Surrogate-model predictions

surrogate r2SCAN+rVV10 run on I4/mcm Ta5Si3(110) on Pm-3m Sc3InN(110) finished: work of separation = 2.62 J/m²
surrogate r2SCAN+rVV10 run on film of AgScO2(11-20) [R-3m] on MgCl2(0001) [P-3m1] finished: work of separation = 0.31 J/m²
surrogate r2SCAN+rVV10 run on film of ZnCl2(010) [Pna2_1] on Al2O3(100) [C2/m] finished: work of separation = 0.4 J/m²
surrogate r2SCAN+rVV10 run on Pb(001) on Sb2O3(100) (valentinite structure) (remark: this method failed a lab check: a work of adhesion's change between two substrates) finished: work of separation = 0.22 J/m²
surrogate r2SCAN+rVV10 run on film of InTe(111) [Fm-3m] on Ta2C(0001) [P-3m1] finished: work of separation = 2.48 J/m²
surrogate r2SCAN+rVV10 run on R-3m Bi(0001) on P42/nmc Nb4O5(101) finished: work of separation = 1.1 J/m²
surrogate r2SCAN+rVV10 run on film of PrCd(100) [Pm-3m] on AgSbF6(110) [Ia-3] (remark: this method failed a lab check: work of separation) finished: work of separation = 4.95 J/m²
surrogate r2SCAN+rVV10 run on film of Ba3SnO(100) [Pm-3m] on YRh2(110) [Fd-3m] finished: work of separation = 2.32 J/m²
surrogate r2SCAN+rVV10 run on film of Na3Sb(0001) [P6_3/mmc] on GdGaO3(110) [Pnma] finished: work of separation = 1.09 J/m²
surrogate r2SCAN+rVV10 run on P63/mcm Nb5N6(10-10) on Fm-3m HfB12(100) finished: work of separation = 4.2 J/m²
surrogate r2SCAN+rVV10 run on C(0001) (graphite structure)–Rh(111) interface (remark: this method failed its lab check) finished: work of separation = 0.83 J/m²
surrogate r2SCAN+rVV10 run on CuPd(110) on BaO-ended BaZrO3(001) (cubic perovskite structure) (remark: this method failed a lab check: a work of adhesion's change between two substrates) finished: work of separation = 1.04 J/m²
surrogate r2SCAN+rVV10 run on Fm-3m LaBi(100) on Pmn21 WTe2(001) finished: work of separation = 0.48 J/m²
surrogate r2SCAN+rVV10 run on film of ZrTe3(10-1) [P2_1/m] on YSi2(10-11) [P6/mmm] finished: work of separation = 1 J/m²
surrogate r2SCAN+rVV10 run on film of HfB12(111) [Fm-3m] on TaSb2(001) [C2/m] finished: work of separation = 4.25 J/m²
surrogate r2SCAN+rVV10 run on P42/mnm MoO2(001) on Pm-3m HoRh(100) finished: work of separation = 3.56 J/m²
surrogate r2SCAN+rVV10 run on Cmcm Al2TiO5(010) on P-31m CaSb2O6(10-11) finished: work of separation = 1.15 J/m²
surrogate r2SCAN+rVV10 run on LiCl(001) (rock salt type)–K(110) interface (remark: this method failed a lab check: a work of adhesion's change between two substrates) finished: work of separation = 0.33 J/m²
surrogate r2SCAN+rVV10 run on film of AuSn(10-11) [P6_3/mmc] on NbN(100) [Fm-3m] finished: work of separation = 1.59 J/m²
surrogate r2SCAN+rVV10 run on P63/mmc TaS2(0001) on P63/mmc MnBi(10-10) finished: work of separation = 0.6 J/m²
surrogate r2SCAN+rVV10 run on film of Pt5Se4(001) [P2_1/c] on MoGe2(001) [Pnma] finished: work of separation = 2.05 J/m²
surrogate r2SCAN+rVV10 run on film of Cu3Ge(100) [Pmmn] on BAsO4(100) [I-4] (remark: this method failed a lab check: work of separation) finished: work of separation = 0.38 J/m²
surrogate r2SCAN+rVV10 run on film of Pm(0001) [P6_3/mmc] on Cu3Al(001) [Pmmn] finished: work of separation = 2.85 J/m²
surrogate r2SCAN+rVV10 run on film of ZrRh3(111) [Pm-3m] on PdSb2(111) [Pa-3] finished: work of separation = 2.96 J/m²
surrogate r2SCAN+rVV10 run on film of V3Ge(100) [Pm-3n] on WTe2(001) [Pmn2_1] finished: work of separation = 1.36 J/m²
surrogate r2SCAN+rVV10 run on film of TaC(100) [Fm-3m] on ThOS(001) [P4/nmm] (remark: this method failed a lab check: work of separation) finished: work of separation = 0.8 J/m²
surrogate r2SCAN+rVV10 run on film of YN(100) [Fm-3m] on CdSnAs2(100) [I-42d] finished: work of separation = 0.43 J/m²
surrogate r2SCAN+rVV10 run on film of ScGe(111) [Cmcm] on YNiSb(110) [F-43m] (remark: this method failed a lab check: work of separation) finished: work of separation = 1.95 J/m²
surrogate r2SCAN+rVV10 run on P4/mmm MnGa(001) on F-43m GaAs(110) (remark: this method failed a lab check: work of separation) finished: work of separation = 2.26 J/m²
surrogate r2SCAN+rVV10 run on N-terminated Ta2N(−12−11) (ε-Fe2N type)–Tl(0001) interface (remark: this method has passed no lab check, and failed one on pairs that react) finished: work of separation = 1.37 J/m²
surrogate r2SCAN+rVV10 run on film of Tc(0001) [P6_3/mmc] on Ni(111) [Fm-3m] finished: work of separation = 4.8 J/m²
surrogate r2SCAN+rVV10 run on film of Ca3SiO(110) [Pnma] on Bi2O3(010) [P2_1/c] finished: work of separation = 1.04 J/m²